Values estimated by a neural network for possibly hypothetical materials:

- Ir(100)/ML TiS₃ junction: ML-r²SCAN+rVV10 with HSE06 band edges (remark: this method failed a lab check) electron Schottky barrier 0.07 eV
- Rh(110)/ML WSe₂ junction: ML-r²SCAN+rVV10 with HSE06 band edges (remark: this method failed a lab check) electron Schottky barrier 0.92 eV
- Ti₃C₂Cl₂/ML α-In₂Se₃ (octahedral In down) junction: ML-r²SCAN+rVV10 with HSE06 band edges (remark: this method failed a lab check) electron Schottky barrier -0.19 eV
- Ti₃C₂Cl₂/ML BiOCl junction: ML-r²SCAN+rVV10 with HSE06 band edges (remark: this method failed a lab check) electron Schottky barrier -0.02 eV
- Sn(100)/ML MoSSe (Se side down) junction: ML-r²SCAN+rVV10 with HSE06 band edges (remark: this method failed a lab check) electron Schottky barrier 0.84 eV
- monolayer GaS on MoSi2(110): ML-r²SCAN+rVV10 with HSE06 band edges (remark: this method failed a lab check) electron Schottky barrier 0.54 eV
- VN(100)/ML ZrSe₂ junction: ML-r²SCAN+rVV10 with HSE06 band edges (remark: this method failed a lab check) electron Schottky barrier 0.24 eV
- monolayer ZrSe3 on Td-WTe2: ML-r²SCAN+rVV10 with HSE06 band edges (remark: this method failed a lab check) electron Schottky barrier 0.39 eV
- Cu₃Au(111)/ML MoS₂ junction: ML-r²SCAN+rVV10 with HSE06 band edges (remark: this method failed a lab check) electron Schottky barrier 0.50 eV
- NiSi₂(111)/ML InSe junction: ML-r²SCAN+rVV10 with HSE06 band edges (remark: this method failed a lab check) electron Schottky barrier 0.48 eV
- Au(100)/ML WSe₂ junction: ML-r²SCAN+rVV10 with HSE06 band edges (remark: this method failed a lab check) electron Schottky barrier 0.93 eV
- Pb(110)/ML MoSSe (S side down) junction: ML-r²SCAN+rVV10 with HSE06 band edges (remark: this method failed a lab check) electron Schottky barrier 0.22 eV
- Ru(0001)/ML phosphorene junction: ML-r²SCAN+rVV10 with HSE06 band edges (remark: this method failed a lab check) electron Schottky barrier 0.51 eV
- TiS₂/ML ZrS₂ junction: ML-r²SCAN+rVV10 with HSE06 band edges (remark: this method failed a lab check) electron Schottky barrier 0.86 eV
- Bi(011̄2)/ML HfSe₂ junction: ML-r²SCAN+rVV10 with HSE06 band edges (remark: this method failed a lab check) electron Schottky barrier 0.22 eV
- NiAl(110)/ML BiOCl junction: ML-r²SCAN+rVV10 with HSE06 band edges (remark: this method failed a lab check) electron Schottky barrier -0.01 eV